Surrogate-model predictions for possibly hypothetical materials:

We ran ML-r2SCAN on the (11-1) facet of barium metasilicate (BaSiO3) (C2/c) (from the bulk band edges) and found that its CBM depth below vacuum is 1.26 eV. When Sr2Cu2ZrS5(31-1) surface (C2/m) (from the bulk band edges) is calculated with ML-HSE06, the CBM depth below vacuum is 4.04 eV. When BeHfN2(101) surface (I4_1/amd) (from the bulk band edges) is calculated with ML-HSE06, the CBM depth below vacuum is 3.24 eV. When Sc2In4TeO12(110) surface (Cmm2) (from the bulk band edges) is calculated with ML-r2SCAN, the CBM depth below vacuum is 4.58 eV. When the (001) facet of thorium(IV) nitride (Th3N4) (C2/m) (from the bulk band edges) is calculated with ML-HSE06, the CBM depth below vacuum is 2.05 eV. When NaMgBr2Cl(011) surface (Pnma) (from the bulk band edges) is calculated with ML-r2SCAN, the CBM depth below vacuum is 2.37 eV. When Ca2Mg3Be3AsF13(110) surface (Cmc2_1) (from the bulk band edges) is calculated with ML-r2SCAN+rVV10, the CBM depth below vacuum is 1.64 eV. We ran ML-HSE06 on the (0001) surface of Cd2InAlO5 (P63/mmc) (from the bulk band edges) and found that its CBM depth below vacuum is 4.12 eV. We ran ML-r2SCAN on the (110) surface of CaZn3Te4 (P-43m) (from the bulk band edges) and found that its CBM depth below vacuum is 3.51 eV. We ran ML-r2SCAN on Mg2YSbN4(110) surface (Pmn2_1) (from the bulk band edges) and found that its CBM depth below vacuum is 2.18 eV. We ran ML-r2SCAN+rVV10 on In5P3Te3(100) surface (Pc) (from the bulk band edges) and found that its CBM depth below vacuum is 4.63 eV. When Li3Mg2Si2As3P4(30-1) surface (C2) (from the bulk band edges) is calculated with ML-r2SCAN, the CBM depth below vacuum is 3.54 eV. When the (110) surface of GaNbO4 (Pbcn) (from the bulk band edges) is calculated with ML-HSE06, the CBM depth below vacuum is 4.29 eV. When YCuOTe(102) surface (P4/nmm) (from the bulk band edges) is calculated with ML-r2SCAN, the CBM depth below vacuum is 2.55 eV. When the (010) surface of NaGe3AsP2 (Pmc21) (from the bulk band edges) is calculated with ML-r2SCAN, the CBM depth below vacuum is 2.40 eV. We ran ML-r2SCAN on BaMg2Si3O9(100) surface (P-1) (from the bulk band edges) and found that its CBM depth below vacuum is 0.94 eV. When Y2ScCoO6(10-14) surface (R3) (from the bulk band edges) is calculated with ML-r2SCAN, the CBM depth below vacuum is 3.31 eV. We ran ML-r2SCAN on ZnGaS2(110) surface (I-42d) (from the bulk band edges) and found that its CBM depth below vacuum is 3.74 eV. When the (10-12) surface of SrMg2N2 (P-3m1) (from the bulk band edges) is calculated with ML-HSE06, the CBM depth below vacuum is 0.44 eV. We ran ML-HSE06 on Cs3Zn2F7(100) surface (I4/mmm) (from the bulk band edges) and found that its CBM depth below vacuum is 0.57 eV. We ran ML-r2SCAN on the (11-1) surface of Mg3Ta2O8 (C2/m) (from the bulk band edges) and found that its CBM depth below vacuum is 2.48 eV. When the (100) surface of HfSc2TeS4 (Pbcn) (from the bulk band edges) is calculated with ML-r2SCAN, the CBM depth below vacuum is 4.66 eV. We ran ML-HSE06 on SrMgSbH(101) surface (P4/nmm) (from the bulk band edges) and found that its CBM depth below vacuum is 2.47 eV. When Ca3Al2S6(001) surface (C2/c) (from the bulk band edges) is calculated with ML-r2SCAN+rVV10, the CBM depth below vacuum is 2.29 eV. When the (010) surface of Ag2CdGeTe3S (Cm) (from the bulk band edges) is calculated with ML-HSE06, the CBM depth below vacuum is 4.86 eV. When SrLaAlTiO6(103) surface (P4mm) (from the bulk band edges) is calculated with ML-r2SCAN, the CBM depth below vacuum is 3.33 eV. When HfVO4(110) surface (I4_1md) (from the bulk band edges) is calculated with ML-r2SCAN+U, the CBM depth below vacuum is 5.42 eV. When the (101) facet of sodium bifluoride (NaHF2) (I4/mcm) (from the bulk band edges) is calculated with ML-r2SCAN, the CBM depth below vacuum is 0.63 eV. When Sr3In4O9(10-11) surface (R32) (from the bulk band edges) is calculated with ML-r2SCAN, the CBM depth below vacuum is 3.25 eV. We ran ML-HSE06 on the (221) facet of magnesium zirconate (MgZrO3) (Pm-3m) (from the bulk band edges) and found that its CBM depth below vacuum is 2.30 eV. We ran ML-r2SCAN+rVV10 on C10H12BiN6O2PdS4(011) surface (P-1) (from the bulk band edges) and found that its CBM depth below vacuum is 4.62 eV. When Ac2WO6(001) surface (P2_12_12_1) (from the bulk band edges) is calculated with ML-r2SCAN, the CBM depth below vacuum is 1.83 eV.